Values estimated by a neural network (not calculations):

When Ni4B3 on top of BAs(001) is calculated with ML-r²SCAN, the interfacial energy is 1.37 J/m2.

When NiAs on top of 6H-SiC(000-1) is calculated with ML-r²SCAN, the interfacial energy is 1.49 J/m2.

We ran ML-r²SCAN on Sm on α-Ga2O3(0001) and found that its interfacial energy is -6.69 J/m2.

We ran ML-r²SCAN on HfGa3 on Si(110), with segregated Be and found that its interfacial energy is 1.00 J/m2.

We ran ML-r²SCAN on ScGa2 on top of AlP(001) and found that its interfacial energy is 0.50 J/m2.

We ran ML-r²SCAN on ErAs on top of CdTe(001) and found that its interfacial energy is 0.26 J/m2.

When Mo3Si on diamond(110) is calculated with ML-r²SCAN, the interfacial energy is 4.15 J/m2.

We ran ML-r²SCAN on ScGa2 on top of InAs(001) and found that its interfacial energy is 0.21 J/m2.

When TiAl2 on top of BeTe(110) is calculated with ML-r²SCAN, the interfacial energy is 1.07 J/m2.

When Sb on top of AlGaSb2(001) is calculated with ML-r²SCAN, the interfacial energy is 0.55 J/m2.

We ran ML-r²SCAN on VSi2 on top of β-Ga2O3(100) and found that its interfacial energy is 0.93 J/m2.

We ran ML-r²SCAN on Ni2In3 on top of InGaAs2(001) and found that its interfacial energy is 0.86 J/m2.